Please note that all values here are machine-learned estimates of the indicated method's results, not actual calculations or measurements. Some random noise has been added.

For Sb(0001) on Zr-terminated ZrB2(0001) with an amount of Cl equivalent to 2.00 ML between them (remark: this method has passed no lab check, and failed one on pairs that react), the relaxed work of adhesion expected from ML-r2SCAN+rVV10 is about 0.9 J m-2.
The ML-DFT-HSE06 neutral-state binding energy for a vacancy left by a missing W atom as a nearest neighbour of Nb on the W sublattice in single-layer WSe2 is 0.5 eV.
Turning to the Zr_i defect attached to a vacancy whose nearest neighbours include one Be in Si (remark: all defects neutral), the ML-DFT-HSE06 binding energy of the added interstitial amounts to about 3.90 eV.
Based on ML-DFT-r2SCAN, the interface segregation energy (lowest-energy interface site minus semiconductor bulk site) for the Ta interstitial at the interface of PdCu3 on Si(111) (remark: an idealized interface) is estimated at -1.91 eV.
The ML-DFT-HSE06 result for the binding energy (neutral pair from neutral constituents, positive means attraction) of an As–Cd defect pair (AsTe–CdZn) in cubic ZnTe is about 0.24 eV.
Method: ML-DFT-r2SCAN; property: relaxed adhesion energy (work per area to split the interface, minimized over which surface keeps the impurity); structure: the Au(111)/CoSi(110) interface with 0.91 ML of O (remark: not checked against measurements); value: about 0.1 J m-2.
